Neural-network predictions for materials that may not exist (not simulated directly).

We ran ML-HSE06 on KScCr₂O₈ (#119) and found that its high-frequency dielectric constant ε∞ is 3.8.